crystal & space group & case & functional & remark & result \\
\hline
orthorhombic Al$_2$Ge$_2$O$_8$Sr & Pnma, orthorhombic & - & ML-r2SCAN meta-GGA & - & effective mass of a hole (m*$_h$) 11.5 m_0 \\
SbOF3 & P212121 & - & ML-r2SCAN meta-GGA & - & shear modulus 26.5 GPa \\
trigonal Cl$_6$LiNaPa & P$\bar{3}$1c, trigonal & T/K = 300 & ML-r2SCAN+rVV10 & - & lattice thermal conductivity κ$_l$ in the absence of isotopic disorder 0.99 W m-1 K-1 \\
amorphous Y58Ge19B18Co5 oxide & - & - & ML-r2SCAN meta-GGA & a learned potential made the glass & dielectric constant κ (static) 14.1 \\